Rough figures, taken from calculations and perturbed at random

Formula & Symmetry & System & Method & Remark & Result \\
\hline
hexagonal GaN & - & C on Ga's site next to interstitial N & approximate HSE06 & - & binding energy with the Fermi level at the valence band's top 1.32 eV \\
monoclinic HfO2 & P21/c & complex of a single Lu atom replacing Hf and one N atom in place of a host O atom at nearest-neighbour separation & approximate HSE06 & the host may rearrange around Lu_Hf–N_O(+3) & energy gain upon Lu_Hf(-1) + N_O(+4) → Lu_Hf–N_O(+3) 1.27 eV \\
4H-SiC & - & Cl atom occupying a C site beside Al in place of one Si atom & approximate HSE06 & - & neutral binding energy 3.78 eV \\
Hf0.5Zr0.5O2 in hafnia's polar orthorhombic form, with Hf and Zr in alternate (001) planes & - & single F atom replacing O paired with W on the Hf sublattice at nearest-neighbour distance & approximate HSE06 & - & charge-neutral pair binding energy 1.04 eV \\
wurtzite AlN & P63mc & B on Al's site next to Si on Al's site & approximate HSE06 & - & reaction energy gain for B_Al(0) + Si_Al(+1) → B_Al–Si_Al(+1) 0 eV \\
α-Al2O3 & - & first-neighbour pair formed by a single Y atom replacing Al and one Zn atom in place of a host Al atom & approximate HSE06 & - & transition level for +1/0 relative to the VBM 0.57 eV \\
Si & Fd-3m & As(Si) diffusing via V(Si) with charge 0, diamond-cubic, unpaired electrons: 1 & approximate r2SCAN & - & migration barrier (in all three dimensions) 1.35 eV \\
α-quartz SiO2 & - & Na at an interstitial site and one B atom in place of a host Si atom on neighbouring sites & approximate HSE06 & - & complex binding energy, B_Si(0) + Na_i(+1) → B_Si–Na_i(+1) 0.56 eV \\